A fitted model's guesses for possibly hypothetical materials (not calculations)

ML-r2SCAN+U run on Ca₁₅Cu₈MnO₂₄ [P1] finished: G-modulus = 63 GPa
ML-DFT (r2SCAN) run on Ta₂TiN₃ [C2/m] finished: G-modulus = 176 GPa
ML-DFT (r2SCAN) run on La₂Pt₄InPd₃ [C2/m] finished: G-modulus = 36.0 GPa
ML-r2SCAN+U run on YFe₃O₆ [Pm3̄] finished: G-modulus = 83 GPa
ML-DFT (PBEsol) run on Li₃AgSn [R3m] finished: G-modulus = 22.7 GPa
ML-DFT (r2SCAN) run on CaNi [Pnma] finished: G-modulus = 23.1 GPa
ML-DFT (r2SCAN) run on Hf₇Si₃ [P6₃mc] finished: G-modulus = 69 GPa
ML-DFT (r2SCAN) run on AgCdAuGeTe₄ [I4̄] finished: G-modulus = 14.9 GPa
ML-DFT (r2SCAN) run on Tl₃Sn₂SbSe₆S₃ [P3̄1m] finished: G-modulus = 13.7 GPa
ML-r2SCAN+rVV10 run on PtSnSe4 [C2/m] finished: G-modulus = 25.3 GPa
ML-r2SCAN+rVV10 run on C₂₂S₃O₃F₃₂ [P1̄] finished: G-modulus = 5.8 GPa
ML-DFT (r2SCAN) run on Sc₃Ag₄Ge₂ [P6̄2m] finished: G-modulus = 48.6 GPa
ML-DFT (r2SCAN) run on Ba₃Hf₂GeCo [Imm2] finished: G-modulus = 14.0 GPa
ML-r2SCAN+U run on Zn₂NiO₃ [I4̄] finished: G-modulus = 33.9 GPa
ML-r2SCAN+rVV10 run on AlPd₂Sn₂ [Pmmn] finished: G-modulus = 40.8 GPa
ML-DFT (r2SCAN) run on La5AgAl4 [P4/mmm] finished: G-modulus = 25.5 GPa
ML-DFT (r2SCAN) run on Ti2MoPd [P21212] finished: G-modulus = 64 GPa
ML-DFT (r2SCAN) run on BeInBSiN₄ [Pc] finished: G-modulus = 139 GPa
ML-DFT (r2SCAN) run on Sr₆La₃Ti₂Fe₉O₂₇ [Fmmm] finished: G-modulus = 84 GPa
ML-r2SCAN+rVV10 run on Ac7ZnGa3HfN12 [R3] finished: G-modulus = 49 GPa
ML-DFT (r2SCAN) run on AgBO₂ [Pna2₁] finished: G-modulus = 65 GPa
ML-r2SCAN+rVV10 run on Ga4Te5 [P61] finished: G-modulus = 19.2 GPa
ML-r2SCAN+U run on MnScTiO₅ [P2₁2₁2₁] finished: G-modulus = 69 GPa
ML-DFT (r2SCAN) run on BaSrHgSn [Amm2] finished: G-modulus = 16.6 GPa